Calculated results with some random noise added

According to approximate HSE06, one S atom in place of a host As atom as a nearest neighbour of the Sn_In substitutional defect in In0.5Ga0.5As, with In and Ga in alternate (001) planes (the real alloy is mostly random) has a stabilization energy of the pair in S_As(+1) + Sn_In(+1) → S_As–Sn_In(+2) of -0.26 eV.
At the approximate HSE06 level, the Al_Zr-Si_Zr complex in monoclinic ZrO2 shows a transition level for 0/-1 relative to the VBM of 1.23 eV.
According to approximate HSE06, aluminum on the hafnium site paired with tantalum on the hafnium site in Hf0.5Zr0.5O2 in hafnia's polar orthorhombic form, with Hf and Zr in alternate (001) planes (remark: some electrons of Al_Hf–Ta_Hf(-5) may be the host's own; Al_Hf–Ta_Hf(-5) may not be converged; some electrons of Ta_Hf(-4) may be the host's own) has a binding energy (Fermi level at the conduction band's bottom) of -0.29 eV.
According to approximate HSE06, a complex of Mg on the Si site and substitutional Ti on the Si sublattice in 4H-SiC (space group P63mc) has a binding energy (attraction positive) for Mg_Si(+1) + Ti_Si(0) → Mg_Si–Ti_Si(+1) of -0.09 eV.
At the approximate HSE06 level, the 1NN complex of one F atom in place of a host O atom with Al at a site normally held by Hf in monoclinic HfO2 (remark: the host may rearrange around Al_Hf–F_O(+2); the host may rearrange around Al_Hf(+1)) shows a Fermi-level-dependent binding energy at the host's own trapped hole's level of 0.04 eV.
At the approximate HSE06 level, the Ti_Hf-Y_Hf pair in HfSiO4 (space group I41/amd) shows a ε(-1/-2) measured down from the conduction band edge of 2.85 eV.
According to approximate HSE06, Ti_Y–V_Y pair carrying total charge -2 in Y2O3 (bixbyite) has a hopping barrier for long-range diffusion (in all three dimensions) of 3.27 eV.
At the approximate HSE06 level, Ga on Zn's site next to Ga on Zn's site in crystalline InGaZnO4, with Ga and Zn ordered in rows shows a neutral binding energy of -0.46 eV.